Properties predicted by machine learning for possibly hypothetical materials (not calculations):

## α-AgNpO2(SeO3)
ML-HSE06 results
predicted Eg: 3.67 eV

## (H3O)2NaAlF6 (Pa-3)
ML-HSE06 results
predicted Eg: 9.39 eV

## RbCd2Cl5 (Cmcm)
ML-HSE06 results
predicted Eg: 4.21 eV

## Hg6 S1 Tl2 (Fmmm)
ML-HSE06 results
predicted Eg: 0.00 eV

## Ca2PdSb (Fm-3m)
ML-HSE06 results
predicted Eg: 0.00 eV

## CaThGeB3As2O14 (P63)
ML-HSE06 results
predicted Eg: 5.89 eV

## Ca9 Co1 Hf3 O16 (P-3m1)
ML-DD-r2SCANH with spin-orbit coupling results
predicted Eg: 5.24 eV

## CaMgSnO4 (P21/c)
ML-HSE06 results
predicted Eg: 4.56 eV

## Cl4 K1 Rb2 Tl1 (P2/m)
ML-HSE06 results
predicted Eg: 4.98 eV

## Ag2 S2 Si1 Te1 (Imm2)
ML-G0W0 with spin-orbit coupling results
predicted Eg: 1.57 eV

## Na3HfTaSi3O12 (Cc)
ML-HSE06 results
predicted Eg: 5.71 eV

## As2 I2 In2 Zn1 (Imm2)
ML-HSE06 results
predicted Eg: 1.46 eV